These calculated values have been blurred a little, so none is exact

Formula & Symmetry & Case & Method & Remark & Result \\
\hline
HfZrO4 & Pc & Sr on Hf's site next to Y on Hf's site, an ordered alloy & approximate HSE & the host may rearrange around Sr_Hf(+1) & binding energy (positive if they attract) (Sr_Hf(+1) + Y_Hf(-1) → Sr_Hf–Y_Hf(0)) 0.75 eV \\
wurtzite GaN & #186 & Si_Ga–Vac_Ga center & approximate HSE & - & transition level above valence band (-1/-2) 1.59 eV \\
4H-SiC & #186 & molybdenum interstitial migration, q=+1, unpaired electrons: 1 & approximate r²SCAN & - & migration barrier (within the (0 0 1) plane) 3.26 eV \\
cubic Sc2O3 & - & Si_Sc–Zr_Sc center & approximate HSE & - & transition level below conduction band (0/-1) 0.39 eV \\
bixbyite In2O3 & Ia-3 & Mo on In's site next to a vacancy of In & approximate HSE & the host may rearrange around Mo_In–v_In(+3) & binding energy (positive if they attract) (Mo_In(+3) + v_In(0) → Mo_In–v_In(+3)) 1.37 eV \\
zinc-blende InP & F-43m & Mg on In's site next to a vacancy of P & approximate HSE & - & binding energy (positive if they attract) (Mg_In(-1) + v_P(+1) → Mg_In–v_P(0)) 0.46 eV \\
alpha-Al2O3 & R-3c & Zn on Al's site next to Zn on Al's site & approximate HSE & - & transition level above valence band (0/-1) 0.65 eV \\
orthorhombic Si2N2O & #36 & Vac_N–Vac_Si center & approximate HSE & v_N–v_Si can rearrange into a lower defect & transition level below conduction band (+1/0) 5.86 eV \\
rhombohedral perovskite LaAlO3 & - & Hf_Al–Vac_La center & approximate HSE & the host may rearrange around Hf_Al–v_La(0) & binding energy (positive if they attract) (Hf_Al(+1) + v_La(-1) → Hf_Al–v_La(0)) 0.68 eV \\
HfSiO4 & I41/amd & Al on Si's site next to N on O's site & approximate HSE & Al_Si–N_O(+6) has rearranged away from the named sites; Al_Si–N_O(+6) may not be converged; N_O(+5) may not be converged; the host may rearrange around N_O(+5) & binding energy (positive if they attract) (Fermi level at the valence band's top) 4.27 eV \\
low quartz (SiO2) & - & Zr_Si–O_i center & approximate HSE & - & transition level above valence band (+1/0) 1.36 eV \\
cubic C & #227 & S_C–H_i center & approximate HSE & - & transition level above valence band (+1/0) 3.96 eV \\
diamond cubic Si & - & Al_Si–Au_Si center & approximate HSE & - & transition level above valence band (-1/-2) 1.16 eV \\
orthorhombic HfO2 & #29 & Mg_Hf–Ta_Hf center & approximate HSE & some electrons of Mg_Hf–Ta_Hf(-5) may be the host's own; Mg_Hf–Ta_Hf(-5) may not be converged & transition level above valence band (-2/-5) 5.18 eV \\
diamond-cubic Ge & Fd-3m & As on Ge's site next to Sn on Ge's site & approximate HSE & - & binding energy (positive if they attract) (between neutral defects) -0.17 eV \\
cubic Y2O3 & - & Ge_Y–N_O center & approximate HSE & - & transition level below conduction band (+4/+3) 4.61 eV \\
hexagonal La2O3 & #164 & H_i–H_i center & approximate HSE & - & binding energy (positive if they attract) (H_i(-1) + H_i(-1) → H_i–H_i(-2)) 0.07 eV \\
monoclinic Ga2O3 & - & C_O–Hf_Ga center & approximate HSE & - & transition level above valence band (+1/-1) 2.62 eV \\
zinc-blende SiGe & - & C_Si–Vac_Si center, ordered alloy & approximate HSE & C_Si–v_Si can rearrange into a lower defect; C_Si(0) can rearrange into a lower defect & binding energy (positive if they attract) (C_Si(0) + v_Si(-1) → C_Si–v_Si(-1)) 0.53 eV \\
CuAu-I ordered InGaAs2 & - & Zn_Ga–H_i center, ordered alloy & approximate HSE & - & binding energy (positive if they attract) (between neutral defects) 2.01 eV \\
quartz-type GeO2 & - & P_Ge–Vac_Ge center & approximate HSE & P_Ge–v_Ge(-3) may not be converged; P_Ge–v_Ge can rearrange into a lower defect; v_Ge(-4) may not be converged; v_Ge can rearrange into a lower defect & binding energy (positive if they attract) (P_Ge(+1) + v_Ge(-4) → P_Ge–v_Ge(-3)) 2.54 eV \\
monoclinic ZrO2 & P21/c & Si on Zr's site & approximate HSE & some electrons of Si_Zr(-2) may be the host's own & transition level above valence band (-1/-2) 4.83 eV \\
romarchite (SnO) & - & In_Sn–In_Sn center & approximate HSE & - & binding energy (positive if they attract) (between neutral defects) 0.29 eV \\
ZnTe & F-43m & vacancy of Te next to a vacancy of Zn & approximate HSE & - & transition level above valence band (0/-2) 1.79 eV \\
zinc-blende BAs & #216 & diffusion of the P_As-Vac_As complex, q=+1 & approximate r²SCAN & r2SCAN's barrier changed by +0.53 eV from the smaller supercell to the larger, so it may not be converged in the cell's size; The final single points moved r2SCAN's barrier by -0.16 eV, so it depends on the k-points, or on which electronic state a run finds; In r2SCAN the search met a form with two or more host atoms on other elements' sites, 4.3 eV under the path's top; In r2SCAN a state with 2 unpaired electrons is lower at the lowest form or the saddle, and no path was calculated in it & migration barrier (in all three dimensions) 5.74 eV \\
wurtzite ZnO & P63mc & Ag on Zn's site next to Mg on Zn's site & approximate HSE & - & transition level above valence band (0/-1) 0.49 eV \\
wurtzite AlN & P63mc & Hf on Al's site next to S on N's site & approximate HSE & - & binding energy (positive if they attract) (Hf_Al(0) + S_N(0) → Hf_Al–S_N(0)) 0.88 eV \\
cuprite Cu2O & - & Vac_Cu–Vac_O center & approximate HSE & - & binding energy (positive if they attract) (v_Cu(-1) + v_O(0) → v_Cu–v_O(-1)) -0.22 eV \\
2H-WSe2 & - & Cl_Se–Vac_Se center & approximate HSE & - & transition level above valence band (0/-1) 1.01 eV \\
wurtzite BeO & #186 & cobalt interstitial migration, q=0, unpaired electrons: 1 & approximate r²SCAN & - & migration barrier (within the (0 0 1) plane) 0.7 eV \\
rhombohedral LiTaO3 & #161 & zinc interstitial migration, q=+2 & approximate r²SCAN & - & migration barrier (within the (0 0 1) plane) 2.03 eV \\
zinc-blende AlAs & - & Te_As–Vac_Al center & approximate HSE & v_Al can rearrange into a lower defect & binding energy (positive if they attract) (Te_As(+1) + v_Al(0) → Te_As–v_Al(+1)) 0.62 eV \\